Estimated by a model fitted to DFT

Ag$_5$SbS$_4$(010) with a BaNb$_4$O$_6$(100) overlayer
functional: ML-predicted r2SCAN+rVV10
remark: this method failed a lab check: work of separation
W$_{sep}$: 1.74 J m⁻²

Fm-3m NaCl(110) on C2/m Y2Si2O7(110)
functional: ML-predicted r2SCAN+rVV10
W$_{sep}$: 0.61 J m⁻²

LuPO$_4$(100) with a Bi$_2$O$_2$Te(101) overlayer
functional: ML-predicted r2SCAN+rVV10
W$_{sep}$: 0.45 J m⁻²

BaAgP(0001) with a hexagonal C(0001) overlayer
functional: ML-predicted r2SCAN+rVV10
remark: this method failed a lab check: work of separation
W$_{sep}$: 0.53 J m⁻²

WC(10-10) with an Ir$_3$Si(001) overlayer
functional: ML-predicted r2SCAN+rVV10
W$_{sep}$: 4.77 J m⁻²

Pm-3m TmTl(110) on F-43m TaRuSb(110)
functional: ML-predicted r2SCAN+rVV10
remark: this method failed a lab check: work of separation
W$_{sep}$: 2.66 J m⁻²

LiC(011) with an AgYTe$_2$(100) overlayer
functional: ML-predicted r2SCAN+rVV10
W$_{sep}$: 0.25 J m⁻²

HfRu(100) with a LaZn$_5$(0001) overlayer
functional: ML-predicted r2SCAN+rVV10
W$_{sep}$: 3.73 J m⁻²

cubic ZnS(111)A with a Cu(100) overlayer
functional: ML-predicted r2SCAN+rVV10
remark: this method failed a lab check: work of separation
W$_{sep}$: 1.27 J m⁻²

HfTe$_2$(0001) with a CaTi$_2$O$_4$(001) overlayer
functional: ML-predicted r2SCAN+rVV10
W$_{sep}$: 1.15 J m⁻²

Ca$_2$V$_2$O$_7$(001) with a CoPt(101) overlayer
functional: ML-predicted r2SCAN+rVV10
remark: this method failed a lab check: work of separation
W$_{sep}$: 0.93 J m⁻²

KDyS$_2$(10-14) with a CuGaO$_2$(01-12) overlayer
functional: ML-predicted r2SCAN+rVV10
W$_{sep}$: 0.75 J m⁻²

BaCl$_2$(001) with a PdHg(101) overlayer
functional: ML-predicted r2SCAN+rVV10
remark: this method failed a lab check: work of separation
W$_{sep}$: 0.44 J m⁻²

LiO(0001) with a RhF$_3$(01-12) overlayer
functional: ML-predicted r2SCAN+rVV10
W$_{sep}$: 1.27 J m⁻²

MnAl(201) with a NbPd$_3$(112) overlayer
functional: ML-predicted r2SCAN+rVV10
W$_{sep}$: 3.57 J m⁻²

P21/c HfO2(10-1) on P-3m1 HfSe2(0001)
functional: ML-predicted r2SCAN+rVV10
W$_{sep}$: 0.37 J m⁻²